Estimates for ideal, clean interfaces

When Pm-3m ErMg(111) on P63/mmc TaS2(0001) is calculated with ML-predicted r²SCAN+rVV10, the work of separation is 3.05 J/m².
We ran ML-predicted r²SCAN+rVV10 on a film of CoPt(001) on Ag2ZnSnS4(001) (remark: this method failed a lab check: work of separation) and found that its work of separation is 2.75 J/m².
We ran ML-predicted r²SCAN+rVV10 on Zr(0001)/quartz-type GeO2(0001) (remark: this method failed a lab check: a work of adhesion's change between two substrates) and found that its work of separation is 2.14 J/m².
We ran ML-predicted r²SCAN+rVV10 on Al(001)/TaB(101) (remark: this method has passed no lab check, and failed one on pairs that react) and found that its work of separation is 3.11 J/m².
We ran ML-predicted r²SCAN+rVV10 on a film of V3Sb(100) on PdTe(10-10) and found that its work of separation is 2.56 J/m².
We ran ML-predicted r²SCAN+rVV10 on a film of PdCu3(110) on K2Pt(111) (remark: this method failed a lab check: work of separation) and found that its work of separation is 1.5 J/m².
When a film of ThRh3(111) on YPd3(110) is calculated with ML-predicted r²SCAN+rVV10, the work of separation is 3.2 J/m².
We ran ML-predicted r²SCAN+rVV10 on a film of CsAu(100) on GeS(100) and found that its work of separation is 0.44 J/m².
When a film of tetragonal MoO2(001) on cubic GeTe(111) is calculated with ML-predicted r²SCAN+rVV10 (remark: this method failed a lab check: work of separation), the work of separation is 1.03 J/m².
When a film of TaN(10-10) [P-62m] on ScTaO4(010) is calculated with ML-predicted r²SCAN+rVV10 (remark: this method failed a lab check: work of separation), the work of separation is 2.75 J/m².
We ran ML-predicted r²SCAN+rVV10 on a film of t-HfO2(001) on polar orthorhombic ZrO2(100) and found that its work of separation is 3.69 J/m².
We ran ML-predicted r²SCAN+rVV10 on a film of YMg(110) on Fe(100) and found that its work of separation is 3.14 J/m².
We ran ML-predicted r²SCAN+rVV10 on P63/mmc Sm(0001) on F-43m InSb(110) (remark: this method failed a lab check: work of separation) and found that its work of separation is 1.83 J/m².
When a film of K(100) on ScB12(110) is calculated with ML-predicted r²SCAN+rVV10, the work of separation is 1.48 J/m².
We ran ML-predicted r²SCAN+rVV10 on P6/mmm SrPd5(0001) on P63/mmc BaNiO3(10-10) (remark: this method failed a lab check: work of separation) and found that its work of separation is 1.12 J/m².
When a film of ZrH2(101) on TiAl3(112) is calculated with ML-predicted r²SCAN+rVV10, the work of separation is 2.34 J/m².
We ran ML-predicted r²SCAN+rVV10 on Cu3Au(111)/CaTiO3(001) (remark: this method failed a lab check: a work of adhesion's change between two substrates) and found that its work of separation is 0.88 J/m².
When P-4m2 AlInAs2(100) [zincblende (110)] on R-3m CuAlO2(01-12) is calculated with ML-predicted r²SCAN+rVV10, the work of separation is 1.06 J/m².
When a film of MgAu(111) on Nb(110) is calculated with ML-predicted r²SCAN+rVV10, the work of separation is 2.93 J/m².
When Ni(001)/β-silicon nitride-type Si3N4(0001) is calculated with ML-predicted r²SCAN+rVV10 (remark: this method failed its lab check), the work of separation is 2.85 J/m².
We ran ML-predicted r²SCAN+rVV10 on a film of Be(10-11) on Sr(0001) and found that its work of separation is 1.79 J/m².
We ran ML-predicted r²SCAN+rVV10 on P63/mmc ScTe(10-10) on R-3m KYS2(0001) (remark: this method failed a lab check: work of separation) and found that its work of separation is 0.18 J/m².
When a film of WTe2(001) on Pd(110) is calculated with ML-predicted r²SCAN+rVV10, the work of separation is 1.62 J/m².
We ran ML-predicted r²SCAN+rVV10 on a film of V2O5(001) on BAs(110) and found that its work of separation is 0.81 J/m².
When Pb(111) on Al-ended Nb2AlC(0001) (211 MAX structure) is calculated with ML-predicted r²SCAN+rVV10 (remark: this method has passed no lab check, and failed one on pairs that react), the work of separation is 1.59 J/m².
We ran ML-predicted r²SCAN+rVV10 on a film of Ag3Sn(100) on Ca3PN(110) (remark: this method failed a lab check: work of separation) and found that its work of separation is 1.07 J/m².
We ran ML-predicted r²SCAN+rVV10 on a film of Ca2SnO4(010) on CuScO2(10-10) and found that its work of separation is 1.5 J/m².
We ran ML-predicted r²SCAN+rVV10 on a film of NbPd3(001) on HoTl(111) and found that its work of separation is 3.21 J/m².
When P63/mmc Mo2GaC(0001) on Pnma GdAlO3(110) is calculated with ML-predicted r²SCAN+rVV10 (remark: this method failed a lab check: work of separation), the work of separation is 2 J/m².
We ran ML-predicted r²SCAN+rVV10 on Cmcm TaB(111) on Pm-3m RbCaF3(100) (remark: this method failed a lab check: work of separation) and found that its work of separation is 1.08 J/m².
We ran ML-predicted r²SCAN+rVV10 on a film of BaPd(010) on SnS(100) (remark: this method failed a lab check: work of separation) and found that its work of separation is 0.71 J/m².
When Fm-3m NiSi2(111) on Cmcm LaRh(010) is calculated with ML-predicted r²SCAN+rVV10, the work of separation is 2.3 J/m².